Machine-learning estimates, not calculations

According to surrogate HSE, the complex formed by In replacing Al and Ca replacing Al (InAl–CaAl) in sapphire (alumina) has an association energy (EF at midgap, positive means attraction) of 0.05 eV.
At the estimated HSE level, the complex formed by W replacing Hf and Ca replacing Hf (WHf–CaHf) in ferroelectric orthorhombic hafnium oxide (remark: shallow levels aren't counted) shows an acceptor level (0/−1) above Ev of 3.4 eV.
At the surrogate HSE level, Ta migration by the interstitial mechanism in SiC in P63mc (4H, charge +4) shows a migration barrier of 2.1 eV.
According to ML-HSE, In on Zr's site next to Y on Zr's site in monoclinic ZrO2 in P21/c has an association energy (neutral pair from neutral constituents, positive means attraction) of 1.16 eV.